{"formula": "MgZn5Ti12O30", "sg": "P1", "case": "temperature: 300", "xc": "ML-r2SCAN", "isotopically pure average lattice thermal conductivity at 300 K (r2SCAN, BTE) [W/(m K)]": 5}
{"formula": "C19H16O3", "sg": "P-1", "case": "at 300 K", "xc": "ML-r2SCAN", "isotopically pure lattice thermal conductivity [W/(m K)]": 1.5}
{"formula": "BiSm₃Te₆", "sg": "Pm", "xc": "ML-r2SCAN+rVV10", "isotopically pure average lattice thermal conductivity at 300 K (r2SCAN, BTE) [W/(m K)]": 1.3}
{"formula": "Ir₂Mo₃O₁₂", "sg": "P2₁3", "case": "temperature: 300 K", "xc": "ML-r2SCAN+U", "isotopically pure lattice thermal conductivity [W/(m K)]": 1.3}
{"formula": "Ag₂B₂BiS₇Sc", "sg": "P2/m", "case": "temperature: 300 K", "xc": "ML-r2SCAN+rVV10", "isotopically pure lattice thermal conductivity [W/(m K)]": 0.7}
{"formula": "O₇Ru₂S", "sg": "Pmn2₁", "xc": "ML-r2SCAN+rVV10", "isotopically pure average lattice thermal conductivity at 300 K (r2SCAN, BTE) [W/(m K)]": 5}
{"formula": "Er₂OSe₂", "sg": "Pnma", "case": "temperature: 300", "xc": "ML-r2SCAN", "isotopically pure average lattice thermal conductivity at 300 K (r2SCAN, BTE) [W/(m K)]": 3.1}
{"formula": "ZnIn2Te4", "sg": "P-3m1", "case": "at 300 K", "xc": "ML-r2SCAN+rVV10", "isotopically pure lattice thermal conductivity [W/(m K)]": 2.1}
{"formula": "Mg2GeO4", "sg": "Cmmm", "case": "temperature: 300", "xc": "ML-r2SCAN+rVV10", "isotopically pure average lattice thermal conductivity at 300 K (r2SCAN, BTE) [W/(m K)]": 20}
{"formula": "GaO", "sg": "Amm2", "case": "at 300 K", "xc": "ML-r2SCAN", "isotopically pure lattice thermal conductivity [W/(m K)]": 27}
{"formula": "Ba2Sn3S8", "sg": "C2/m", "case": "at 300 K", "xc": "ML-r2SCAN", "isotopically pure lattice thermal conductivity [W/(m K)]": 2.3}
{"formula": "Ag₃AlAs₂Mo₂O₁₄", "sg": "Pmm2", "case": "temperature: 300 K", "xc": "ML-r2SCAN", "isotopically pure lattice thermal conductivity [W/(m K)]": 0.9}